Calculated results with some random noise added

We ran approximate HSE06 on the W_Hf-O_i pair in Hf0.5Zr0.5O2 in hafnia's polar orthorhombic form, with Hf and Zr in alternate (001) planes and found that its complex binding energy for total charge +2 is 0.16 eV.